Estimated by a model fitted to DFT

[ML-estimated r2SCAN] BeO (P63mc), Mo migration by the interstitial mechanism, wurtzite, charge +2: migration barrier = 2.15 eV
[ML-HSE06] In2O3 (Ia-3), interstitial Mo in charge state +4, bixbyite: migration enthalpy = 1.66 eV